Ca2NiUO6 (P21/c), (010) surface, from the bulk band edges by ML-HSE06 -> ionization potential 6.82 eV
a-B21Ni75Si4 by ML-r²SCAN (remark: a learned potential made the glass; the modulus is about 15% above a fully relaxed glass's) -> Young's modulus 136 GPa
SnNb2O5 (P21/c), neutral O vacancy, O-rich by ML-r²SCAN -> formation energy 5.07 eV
NiSe4 (P2/m, monoclinic) by ML-r²SCAN+rVV10 -> shear modulus 20.1 GPa
KPbTiTaO6 (R3m, rhombohedral), tantalum diffusion via vacancies, ion charge: 2, path: the easiest by ML-r²SCAN on a learned potential's paths -> migration barrier 3.35 eV
KPd2S3 (R-3m, rhombohedral) by ML-HSE06 -> estimated band gap 1.73 eV
IrGa contact on Ga2AsP(001) by ML-r²SCAN -> interface energy 0.78 J/m²
Au(111)/BiOCl(001) interface by ML-r²SCAN+rVV10 (remark: this method failed a lab check) -> work of separation 0.39 J/m²
Ga5SbAs4 (P2/m, monoclinic) by ML-r²SCAN -> shear modulus 39.6 GPa
Na2Ti11Nb2Se11 (R-3m, rhombohedral) by ML-PBEsol -> shear modulus 48.0 GPa
Nb2Se3 contact on c-BN(001) by ML-r²SCAN with HSE06 band edges (remark: this method failed a lab check) -> electron barrier 3.46 eV
LaPt5 contact on AlSb(001) by ML-r²SCAN -> interface energy -0.37 J/m²
amorphous Al47S47Ti6 oxynitride with 15% N by ML-r²SCAN (remark: a learned potential made the glass) -> estimated gap with tail states 2.47 eV
Ho3Al2Ga3O12 (Ia-3d) by ML-r²SCAN (remark: 4f levels left out) -> estimated band gap 4.71 eV
double perovskite Cs2NaBiCl6 by ML-r²SCAN -> static dielectric constant 8.5
a-Al2O3–crystalline NbZrC2 interface by ML-r²SCAN (remark: a learned potential made the glass) -> unrelaxed work of separation 1.32 J/m²
RaGaO(BO3) (Pccn) by ML-r²SCAN -> static dielectric constant 9.0
Y3Fe2Si3O12 (Ia-3d) by ML-r²SCAN -> shear modulus 75 GPa
film of GaSe(0001) [P-6m2] on LaAlO3(110) [Pm-3m] by ML-r²SCAN+rVV10 (remark: this method failed a lab check) -> work of separation 0.32 J/m²
Bi3GaO6 (110) surface (Cmc2_1, orthorhombic), from the bulk band edges by ML-HSE06 -> ionization potential 6.14 eV
Pt(001)/B-terminated Mo2B(001) interface by ML-r²SCAN+rVV10 (remark: this method failed a lab check) -> work of separation 4.87 J/m²
BaGeO3 (Pnma), interstitial H by ML-DD-RSH-CAM (remark: further charges may be stable) -> transition level above valence band (+1/0) 5.45 eV
Fe3GaC2 (0001) surface (P6_3/mmc, hexagonal) by ML-r²SCAN -> surface energy 1.87 J/m²
Sr5Ti2SiO11 (Pm, monoclinic) by ML-r²SCAN -> shear modulus 61 GPa